Approximate values from a learned model for materials that may not exist (not first-principles results)

At the ML-r2SCAN level, GaRh₂Sc₂Zr (No. 62) shows a shear modulus μ of 31.9 GPa.

According to ML-r2SCAN, Al₆La₁₇MnO₃₆ (No. 4) has a shear modulus μ of 54 GPa.